* triclinic C16F28Mg3N2O24 [P-1, no. 2]: ML-HSE06 estimated band gap 4.43 eV
* O in Cu at 650 K: ML-r2SCAN free energy of solute segregation to grain boundaries -0.83 eV